Machine-learning estimates, not calculations

estimated HSE run on wurtzite GaN, Be_{Ga}-O_{i} associate finished: E_b (> 0 is attractive) for (Be_{Ga}–O_{i})⁺ formed from Be_{Ga}⁰ + O_{i}⁺ = 1.66 eV
ML-predicted r²SCAN run on HfSiO4 (space group I41/amd), Au migration by the interstitial mechanism, zircon-type, charge 0 finished: migration barrier = 0.3 eV
ML-HSE run on ferroelectric orthorhombic HfO2, Be_{Hf}-Fe_{Hf} associate finished: E_b (> 0 is attractive) for neutral pair from neutral constituents = 0.9 eV
ML-predicted HSE run on HfZrO4 (space group #7), Ge_{Zr}-S_{O} associate, an ordered alloy finished: E_b (> 0 is attractive) for neutral pair from neutral constituents = 1.33 eV
ML-HSE run on B1 MgO, P_{Mg}-Ni_{i} associate (remark: shallow levels aren't counted) finished: (4+/3+) defect level above the top of the valence band = 2.05 eV
estimated HSE run on cubic In2O3, Hf_{In}-Y_{In} associate finished: E_b (> 0 is attractive) for n-type limit, E_F = E_c = 0.07 eV
estimated HSE run on zinc-blende GaSb (space group F-43m), interstitial Cr next to interstitial Ni finished: E_b (> 0 is attractive) for neutral pair from neutral constituents = 0.26 eV
ML-predicted HSE run on beta-Ga2O3 (space group #12), As_{Ga}-Be_{Ga} associate finished: E_b (> 0 is attractive) for (As_{Ga}–Be_{Ga})⁺ formed from As_{Ga}²⁺ + Be_{Ga}⁻ = 0.98 eV
surrogate HSE run on 4H-SiC, Al_{Si}-Li_{i} associate finished: E_b (> 0 is attractive) for (Al_{Si}–Li_{i})⁰ formed from Al_{Si}⁻ + Li_{i}⁺ = 0.76 eV
surrogate HSE run on α-quartz SiO2 (space group #154), Ga_{O}-Ge_{Si} associate finished: E_b (> 0 is attractive) for (Ga_{O}–Ge_{Si})⁻ formed from Ga_{O}⁻ + Ge_{Si}⁰ = 0.93 eV
ML-estimated HSE run on h-BN (space group P63/mmc), Y on B's site next to Y on B's site (remark: shallow levels aren't counted) finished: (2+/+) defect level above the top of the valence band = 0.49 eV
ML-estimated HSE run on zinc-blende SiGe (space group F-43m), B on Ge's site next to Ba on Ge's site, an ordered alloy finished: E_b (> 0 is attractive) for n-type limit, E_F = E_c = 0.17 eV